Estimates for ideal, clean interfaces

With surrogate r2SCAN+rVV10, we obtain for the hexagonal Nb$_{3}$Se$_{4}$ (10$\bar{1}$0)/trigonal nickel ditelluride (0001) interface a separation work of 1.11 J/m².

With surrogate r2SCAN+rVV10, we obtain for the orthorhombic scandium monosilicide (010)/cubic potassium hexafluorosilicate (110) interface (remark: this method failed a lab check: work of separation) a separation work of 0.44 J/m².

Calculations on the tetragonal Ba$_{2}$Nb$_{5}$O$_{9}$ (001)/skutterudite iridium triarsenide (100) interface with surrogate r2SCAN+rVV10 (remark: this method failed a lab check: work of separation) yield a separation work of 1.35 J/m².

Calculations on the cubic carbon (110)/half-Heusler LiAlGe (110) interface with surrogate r2SCAN+rVV10 yield a separation work of 3.53 J/m².

Calculations on the cubic iron (110)/Td-WTe$_{2}$ (001) interface with surrogate r2SCAN+rVV10 yield a separation work of 1.54 J/m².

With surrogate r2SCAN+rVV10, we obtain for the cubic iron rhodium (110)/tetragonal germanium dioxide (100) interface (remark: this method failed a lab check: work of separation) a separation work of 2.63 J/m².

With surrogate r2SCAN+rVV10, we obtain for the brownmillerite-type dicalcium aluminate (010)/cubic titanium nickel tin (110) interface a separation work of 1.96 J/m².

Calculations on palladium (111) bonded to Ti-terminated 211 MAX-structured Ti$_{2}$GaC (0001) with surrogate r2SCAN+rVV10 (remark: this method has passed no lab check, and failed one on pairs that react) yield an ideal work of separation (W$_{sep}$) of 5.54 J/m².

With surrogate r2SCAN+rVV10, we obtain for I4/mmm NbGa3(001) on Fm-3m Pt(110) a separation work of 4.59 J/m².

With surrogate r2SCAN+rVV10, we obtain for the tetragonal tin dioxide (110)/tetragonal Ba$_{4}$As$_{2}$O (110) interface a separation work of 1.15 J/m².

Calculations on the orthorhombic silver selenate (001)/6H silicon carbide (0001)B interface with surrogate r2SCAN+rVV10 yield a separation work of 3.66 J/m².

With surrogate r2SCAN+rVV10, we obtain for Fd-3m HfW2(110) on I4mm BaSrTi2O6(100) [perovskite (110)] (remark: this method failed a lab check: work of separation) a separation work of 2.72 J/m².

Calculations on the pyrite-type palladium diarsenide (100)/cubic nickel monoaluminide (110) interface with surrogate r2SCAN+rVV10 yield a separation work of 1.87 J/m².

With surrogate r2SCAN+rVV10, we obtain for R-3c GaBO3(10-11) on I-42d CuGaSe2(101) a separation work of 0.55 J/m².

Calculations on the hexagonal Ta$_{4}$AlC$_{3}$ (0001)/silicon carbide (111)B (F$\bar{4}$3m) interface with surrogate r2SCAN+rVV10 (remark: this method failed a lab check: work of separation) yield a separation work of 5.43 J/m².

Calculations on the tetragonal CuMnAs (001)/cubic rubidium iodide (110) interface with surrogate r2SCAN+rVV10 (remark: this method failed a lab check: work of separation) yield a separation work of 0.47 J/m².

Calculations on the hexagonal Zr$_{5}$Al$_{3}$C (10$\bar{1}$0)/trigonal MgO$_{2}$H$_{2}$ (0001) interface with surrogate r2SCAN+rVV10 (remark: this method failed a lab check: work of separation) yield a separation work of 0.4 J/m².

With surrogate r2SCAN+rVV10, we obtain for the cubic Sr$_{3}$SnO (110)/hexagonal chromium aluminum carbide (10$\bar{1}$0) interface a separation work of 1.38 J/m².

Calculations on the tetragonal tin (100)/monoclinic Ti$_{8}$Se$_{3}$ (20$\bar{1}$) interface with surrogate r2SCAN+rVV10 yield a separation work of 3.16 J/m².

With surrogate r2SCAN+rVV10, we obtain for C2 Ni5Ge3(100) on I41/amd LuVO4(100) (remark: this method failed a lab check: work of separation) a separation work of 1.06 J/m².

Calculations on the rhombohedral bismuth (0001)/hexagonal sodium antimonide (10$\bar{1}$0) interface with surrogate r2SCAN+rVV10 (remark: this method failed a lab check: work of separation) yield a separation work of 0.33 J/m².

Calculations on the tetragonal Mo$_{5}$Ge$_{3}$ (101)/trigonal silica (10$\bar{1}$0) interface with surrogate r2SCAN+rVV10 (remark: this method failed a lab check: work of separation) yield a separation work of 2.66 J/m².

Calculations on the rhombohedral Ti$_{5}$Al$_{2}$C$_{3}$ (0001)/orthorhombic AlGaN$_{2}$ (110) [wurtzite (10-10)] interface with surrogate r2SCAN+rVV10 (remark: this method failed a lab check: work of separation) yield a separation work of 3.86 J/m².

Calculations on the bcc lithium (110)/trigonal lanthanum oxysulfide (01$\bar{1}$1) interface with surrogate r2SCAN+rVV10 (remark: this method failed a lab check: work of separation) yield a separation work of 0.74 J/m².

Calculations on the trigonal Ti$_{6}$O (0001)/trigonal lanthanum oxide (0001) interface with surrogate r2SCAN+rVV10 (remark: this method failed a lab check: work of separation) yield a separation work of 2.3 J/m².

With surrogate r2SCAN+rVV10, we obtain for Im-3m V(110) on P-43m Cu3TaS4(100) (remark: this method failed a lab check: work of separation) a separation work of 2.47 J/m².

With surrogate r2SCAN+rVV10, we obtain for P6/mmm MgB2(10-11) on Fm-3m Pd(111) a separation work of 3.81 J/m².

Calculations on Immm Nb3B4(001) on P21 HfZrO4(001) [ferroelectric hafnia (100)] with surrogate r2SCAN+rVV10 (remark: this method failed a lab check: work of separation) yield a separation work of 2.47 J/m².

Calculations on the cubic ScPd$_{3}$ (111)/hexagonal tantalum disulfide (0001) interface with surrogate r2SCAN+rVV10 yield a separation work of 2.08 J/m².

Calculations on the A15 Nb$_{3}$Au (100)/cubic magnesium sulfide (100) interface with surrogate r2SCAN+rVV10 (remark: this method failed a lab check: work of separation) yield a separation work of 1.48 J/m².

With surrogate r2SCAN+rVV10, we obtain for the cubic cobalt aluminide (110)/β′-TaRu (110) interface a separation work of 4.59 J/m².

Calculations on P6/mmm YbSi2(11-20) on Fm-3m LiH(100) with surrogate r2SCAN+rVV10 (remark: this method failed a lab check: work of separation) yield a separation work of 0.58 J/m².